K(110) on NiGe(111) (MnP structure) by ML-r2SCAN+rVV10 (remark: this method failed a lab check) => reversible work per unit area to separate the interface into two free surfaces 1.22 J/m^2
a-Tb₀.₉Al₀.₁O₁.₅/GaN gate stack by ML-r2SCAN with hybrid band edges (remark: a learned potential made the glass; this method failed a lab check; 4f levels left out) => conduction band discontinuity (insulator relative to the semiconductor) 1.40 eV
Ag(001) on ZnWO4(010) (wolframite structure) by ML-r2SCAN+rVV10 with HSE06 band edges => electron barrier height 0.53 eV
NbV₂Te₄ (C2/m, monoclinic), (100) face by ML-r2SCAN meta-GGA => surface energy σ 0.50 J/m^2
(NH4)2MoS4 (Pnma), (103) surface by ML-r2SCAN meta-GGA => ionization potential 5.46 eV
stack with a mixed oxide of titanium (75%) and phosphorus (25%) between amorphous SiO₂ and amorphous HfO₂ by ML-r2SCAN meta-GGA (remark: a learned potential made the glass; this method failed a lab check; the HfO2 is largely crystalline) => ΔVth -0.207 V
FeAsS (Pbca, orthorhombic) by ML-HSE06 hybrid DFT => optical permittivity ε_opt 17.1
Au(111) on ZrC(110) (rock salt structure) by ML-r2SCAN+rVV10 (remark: this method failed a lab check) => reversible work per unit area to separate the interface into two free surfaces 3.02 J/m^2
Ge₂SiSe₆ (P2₁, monoclinic) by ML-r2SCAN meta-GGA => clamped-ion permittivity ε∞ computed with the r2SCAN functional 6.52
Sr₃OsO₇ (P4/mbm, tetragonal) by ML-r2SCAN meta-GGA => static dielectric constant κ 25.7
Ce₂HfGa₃ (P4/mmm, tetragonal) by ML-GGA-PBEsol => bulk modulus B0 79 GPa
ordered Sr₀.₅Ca₀.₅O (C2/m, monoclinic) by ML-r2SCAN0 => optical permittivity ε_opt 3.19
SrS(100) (Fm3̄m)/AlGaAs₂(001) (P4̄m2) [zincblende (100)] stack, lattice match 2 by ML-r2SCAN+rVV10 with HSE06 band edges => ΔEv (film relative to the substrate) -1.72 eV
Sc₄NiRu₂Sn (R3̄m, rhombohedral) by ML-r2SCAN meta-GGA => Drude plasma energy ħΩ_p 3.52 eV
a-TeAlON (28.4 at.% Te, 8.5 at.% Al, 50.5 at.% O and 12.6 at.% N) by ML-r2SCAN+rVV10 (remark: a learned potential made the glass) => energy of formation from the elements -1.33 eV per atom
B-ended AlB₂(101̄4)/In(101) interface by ML-r2SCAN+rVV10 (remark: this method failed a lab check) => reversible work per unit area to separate the interface into two free surfaces 1.42 J/m^2
In₀.₀₆₂₅Al₀.₉₃₇₅P/Si heterostructure on a (001) Si₀.₅Ge₀.₅ substrate by ML-HSE06 + SOC (remark: this method failed a lab check) => ΔEv (first layer relative to the second layer) -0.70 eV
a-Te-As-Se (31 at.% As and 26 at.% Se, balance Te) by ML-r2SCAN+rVV10 (remark: a learned potential made the glass) => elastic modulus (E) 17.3 GPa
TiReB (Fmmm, orthorhombic) by ML-r2SCAN, quasi-harmonic to first order => r2SCAN-calculated average linear thermal expansivity at T = 300 K 5.5 ppm/K
Y15Zr6In2Pt (P63/mcm) by an ML model of the bands' velocities (r2SCAN, with PBEsol's spin-orbit correction) => intraband plasma energy at the r2SCAN level 1.48 eV
a-Sb-Se-S (34 at.% Se and 28 at.% S, balance Sb) by ML-r2SCAN+rVV10 (remark: a learned potential made the glass) => energy of formation from the elements -0.19 eV per atom
LiBeP (P4/nmm) by ML-r2SCAN meta-GGA => bulk modulus B0 64 GPa
ZrMo2O8 (P-31c) by ML-HSE06 hybrid DFT => optical permittivity ε_opt 3.59
Tl₂Zr₂SnSe₆ (C2/m, monoclinic) by ML-r2SCAN+rVV10 => predicted VBM–CBM gap 0.86 eV